Estimates for ideal, clean interfaces

[estimated r2SCAN+rVV10] IrO2(100) with a ScSi(111) overlayer: work of separation = 4.7 J/m2
[estimated r2SCAN+rVV10] P-62m Pd2Si(10-10) on Pm-3m ScPt(110): work of separation = 2.98 J/m2
[estimated r2SCAN+rVV10] NaRhO2(0001) with a hexagonal MoTe2(0001) overlayer: work of separation = 0.57 J/m2
[estimated r2SCAN+rVV10] B6O(0001) with a rhombohedral LaAlO3(0001) overlayer: work of separation = 2.56 J/m2
[estimated r2SCAN+rVV10] Fe(110) deposited on Si3N4(10−10) (α-silicon nitride structure) (remark: this method failed its lab check): work of separation = 2.72 J/m2
[estimated r2SCAN+rVV10] CuTe(001) with a Nb2C(100) overlayer: work of separation = 1.9 J/m2
[estimated r2SCAN+rVV10] CsF(100) with a ZnRh2O4(100) overlayer: work of separation = 1.13 J/m2
[estimated r2SCAN+rVV10] Sr2NBr(10-14) with a Co2MnSi(110) overlayer (remark: this method failed a lab check: work of separation): work of separation = 1.06 J/m2
[estimated r2SCAN+rVV10] R-3m Bi(0001) on I4/mmm NbPd3(001): work of separation = 1.5 J/m2
[estimated r2SCAN+rVV10] Cmc21 Ca3Ti2O7(110) on Pna21 MgSiN2(010): work of separation = 2.09 J/m2
[estimated r2SCAN+rVV10] Pd(111) on O-ended PtCoO2(0001) (delafossite structure) (remark: this method has passed no lab check, and failed one on pairs that react): work of separation = 2.88 J/m2
[estimated r2SCAN+rVV10] TiAl(101) deposited on PbF2(110) (fluorite structure) (remark: this method failed a lab check: a work of adhesion's change between two substrates): work of separation = 1.31 J/m2
[estimated r2SCAN+rVV10] CuGaS2(110) with a NiAl(111) overlayer (remark: this method failed a lab check: work of separation): work of separation = 1.73 J/m2
[estimated r2SCAN+rVV10] Pa(101) with a NbPd3(001) overlayer: work of separation = 4.24 J/m2
[estimated r2SCAN+rVV10] Fd-3m MgAl2O4(100) on F-43m ZnSe(100): work of separation = 1.81 J/m2
[estimated r2SCAN+rVV10] RbSmSe2(10-14) with a Bi2Se3O10(11-1) overlayer: work of separation = 0.74 J/m2